HoMnC4 (Pbam) / ML-DFT (r2SCAN) / E_f: -0.2 eV/atom
CuTiBr6 (C2/m) / ML-r2SCAN+rVV10 / effective mass of a hole (m*h): 2.4 m₀
Mn5Cr4Ga6O30 (P4mm) / ML-DFT (r2SCAN) / estimated energy gap: 0.0 eV
NbZn3 on 6H-SiC(000-1) / ML-r2SCAN with HSE06 band edges (remark: this method failed a lab check) / n-SBH: 1.6 eV
RbNaTe (Pnma), sodium self-interstitial (Na_i) / ML-r2SCAN+rVV10 with HSE06 band edges (remark: further charges may be stable) / transition level ε(1+/0) measured from the VBM: 2.8 eV
Ti4AlC3 (P6_3/mmc), (0001) face / ML-DFT (r2SCAN) / ΔE_OH* (r2SCAN): -3.0 eV
film of TaAs2(20-1) on Sm2O2S(01-11) / ML-r2SCAN+rVV10 with HSE06 band edges (remark: this method failed a lab check; 4f levels left out) / n-SBH: 1.7 eV
ScSn2 on AlN(000-1) / ML-r2SCAN with HSE06 band edges (remark: this method failed a lab check) / n-SBH: 2.0 eV
MgPd6Sb2 (P-62m) / ML-DFT (r2SCAN) / free-carrier plasma frequency: 4.4 eV
CdCl2(0001) on In4C3(0001) [R-3m], fit 2 / ML-r2SCAN+rVV10 with HSE06 band edges / VBM of the film relative to the substrate: -4.2 eV
LuMnZr5Mo11O48 (Cm) / ML-r2SCAN+rVV10 / compression modulus: 35 GPa
PdLaBi2 (P4/nmm), (001) face / ML-r2SCAN+rVV10 / work function Φ: 4.5 eV
MnAsS3 bilayer / ML-r2SCAN+rVV10 (remark: this method failed a lab check) / interlayer separation energy: 0.28 J/m2
Ti4NiGa4 (Pnma) / ML-DFT (r2SCAN) / modulus of rigidity (G): 72 GPa
GaAs0.0625P0.9375/Al0.375Ga0.625As on InP(001) / ML-HSE06 + SOC (remark: this method failed a lab check) / VBM of the first layer relative to the second layer: 0.0 eV
Zn3Fe4Co2Ge3N12 (P222_1) / ML-G0W0 with spin-orbit coupling / estimated energy gap: 1.2 eV